Estimates for ideal, clean interfaces

We ran ML-estimated r²SCAN+rVV10 on Ir4Si5(001) (P21/m) on Tl(0001) (P63/mmc) and found that its work of separation is 1.68 J m⁻².
We ran ML-estimated r²SCAN+rVV10 on Sb(0001) (R-3m) on XeF3(10-1) (P21/c) (remark: this method failed a lab check: work of separation) and found that its work of separation is 1.31 J m⁻².
When LaH2(110) (Fm-3m) on GaP(110) (F-43m) is calculated with ML-estimated r²SCAN+rVV10 (remark: this method failed a lab check: work of separation), the work of separation is 1.85 J m⁻².
When RuO2(100) (P42/mnm) on Ti5Si3(10-10) (P63/mcm) is calculated with ML-estimated r²SCAN+rVV10, the work of separation is 5.72 J m⁻².
We ran ML-estimated r²SCAN+rVV10 on PrMg(111) (Pm-3m) on Cu3Au(111) (Pm-3m) and found that its work of separation is 2.54 J m⁻².
When CoSn(0001) (P6/mmm) on BaAgP(11-20) (P63/mmc) is calculated with ML-estimated r²SCAN+rVV10 (remark: this method failed a lab check: work of separation), the work of separation is 2.22 J m⁻².
We ran ML-estimated r²SCAN+rVV10 on Cu15Si4(100) (I-43d) on MoSi2(001) (I4/mmm) and found that its work of separation is 2.81 J m⁻².
When Rh(111) (Fm-3m) on AgAlTe2(103) (I-42d) is calculated with ML-estimated r²SCAN+rVV10 (remark: this method failed a lab check: work of separation), the work of separation is 2.37 J m⁻².
We ran ML-estimated r²SCAN+rVV10 on Nb(100) (Im-3m) on Ca3AsN(100) (Pnma) (remark: this method failed a lab check: work of separation) and found that its work of separation is 1.66 J m⁻².
When NbB2(0001) (P6/mmm) on TiSi2(010) (Fddd) is calculated with ML-estimated r²SCAN+rVV10, the work of separation is 4.25 J m⁻².
We ran ML-estimated r²SCAN+rVV10 on Cu2GeTe3(121) (Imm2) on Li2CN2(101) (I4/mmm) (remark: this method failed a lab check: work of separation) and found that its work of separation is 0.45 J m⁻².
We ran ML-estimated r²SCAN+rVV10 on HgPo(110) (Fm-3m) on Cu2ZnSiTe4(001) (I-42m) (remark: this method failed a lab check: work of separation) and found that its work of separation is 0.7 J m⁻².
When TaN(11-20) (P-62m) on PdSe2(001) (Pbca) is calculated with ML-estimated r²SCAN+rVV10 (remark: this method failed a lab check: work of separation), the work of separation is 0.49 J m⁻².
We ran ML-estimated r²SCAN+rVV10 on P63/mmc Hf(0001) on Cmc21 Mg2PN3(100) (remark: this method failed a lab check: work of separation) and found that its work of separation is 1.98 J m⁻².
We ran ML-estimated r²SCAN+rVV10 on Zr5Al3C(0001) (P63/mcm) on RbHoSe2(0001) (R-3m) (remark: this method failed a lab check: work of separation) and found that its work of separation is 0.88 J m⁻².
We ran ML-estimated r²SCAN+rVV10 on SiC2N4(100) (Pn-3m) on KZnF3(100) (Pm-3m) and found that its work of separation is 0.75 J m⁻².